Learned estimates of DFT results (not calculations):

When the Nb6C5–3C-SiC (110) interface is calculated with ML-DFT-r2SCAN, the interface energy E_int is 2.6 J m-2.

When the ScNi2–AlGaN2 (000-1) interface is calculated with ML-DFT-r2SCAN, the interface energy E_int is 0.5 J m-2.

When the YPt2–Si (001) interface, with Ga segregation is calculated with ML-DFT-r2SCAN, the interface energy E_int is 0.1 J m-2.

We ran ML-DFT-r2SCAN on the Mo2B–ZnTe (001) interface and found that its interface energy E_int is 1.7 J m-2.